Values estimated by a neural network for materials that may not exist (not calculations)

1. K3YbSi2O7(10-11) surface (P63/mcm): ML-DFT-r2SCAN ionization energy 3.87 eV